# Predictions of a model fitted to DFT for real and hypothetical materials

## amorphous B58Si24Y18 oxynitride with 53% N
ML-r²SCAN+rVV10 results
remark: a learned potential made the glass
density: 3.00 g/cm³

## a-B$_{0.65}$Y$_{0.35}$O$_{1.5}$
ML-r²SCAN+rVV10 results
remark: a learned potential made the glass
density: 3.53 g/cm³

## a-Hf$_{0.39}$Ta$_{0.35}$Li$_{0.26}$O$_{1.785}$
ML-r²SCAN+rVV10 results
remark: a learned potential made the glass
density: 7.83 g/cm³

## a-Sn$_{0.65}$Hf$_{0.17}$Al$_{0.12}$Ta$_{0.06}$O$_{1.97}$
ML-r²SCAN+rVV10 results
remark: a learned potential made the glass
density: 6.89 g/cm³

## a-CaLaGeO$_{x}$N$_{y}$ (Ca:La:Ge = 42:32:26, O:N = 80:20)
ML-r²SCAN+rVV10 results
remark: a learned potential made the glass
density: 4.70 g/cm³

## amorphous Ta45Ti40Si15 oxide
ML-r²SCAN+rVV10 results
remark: a learned potential made the glass
density: 5.53 g/cm³

## a-Fe$_{0.44}$Hf$_{0.1}$Si$_{0.14}$B$_{0.32}$
ML-r2SCAN meta-GGA results
remark: a learned potential made the glass
density: 7.77 g/cm³

## a-Ge$_{0.12}$Sb$_{0.06}$Se$_{0.82}$
ML-r²SCAN+rVV10 results
remark: a learned potential made the glass
density: 4.35 g/cm³

## a-Nb$_{0.15}$Se$_{0.58}$S$_{0.27}$
ML-r²SCAN+rVV10 results
remark: a learned potential made the glass
density: 3.87 g/cm³

## amorphous As44Ge25P10Se21
ML-r²SCAN+rVV10 results
remark: a learned potential made the glass
density: 4.61 g/cm³

## a-Al$_{0.49}$Hf$_{0.46}$Bi$_{0.05}$O$_{1.73}$
ML-r²SCAN+rVV10 results
remark: a learned potential made the glass
density: 6.90 g/cm³

## a-Si$_{0.51}$Zn$_{0.28}$Na$_{0.11}$P$_{0.1}$O$_{1.605}$
ML-r²SCAN+rVV10 results
remark: a learned potential made the glass
density: 2.94 g/cm³